Estimates from a network trained on simulations for possibly hypothetical materials:

[ML-HSE06 hybrid DFT] Na3Ag14IBr18 (Cm): predicted energy band gap = 1.63 eV
[ML-HSE06 hybrid DFT] Rb6NaYHgF12 (I4/m): predicted energy band gap = 5.32 eV
[ML-DD-RSH-CAM with spin-orbit coupling] Ag2CdS4Ti (I-42m): predicted energy band gap = 2.36 eV
[ML-HSE06 hybrid DFT] MgPdS2 (P6_3/mmc): predicted energy band gap = 0.95 eV
[ML-HSE06 hybrid DFT] F6LiRb2Yb (Fm-3m): predicted energy band gap = 6.32 eV
[ML-HSE06 hybrid DFT] Fe21H13BF2N2S (P-1): predicted energy band gap = 0.26 eV
[ML-HSE06 hybrid DFT] B2Ba2NiO6 (C2/m): predicted energy band gap = 5.11 eV
[ML-HSE06 hybrid DFT] AsO (R-3m): predicted energy band gap = 0.87 eV
[ML-HSE06 hybrid DFT] Sr3Ca6Hf3W2N14 (P1): predicted energy band gap = 2.86 eV
[ML-HSE06 hybrid DFT] HfMoN (P4/nmm): predicted energy band gap = 0.00 eV
[ML-HSE06 hybrid DFT] Al4In2K2PSb5 (P-1): predicted energy band gap = 1.39 eV
[ML-HSE06 hybrid DFT] Br4CeCs2F2 (I4/mmm): predicted energy band gap = 2.71 eV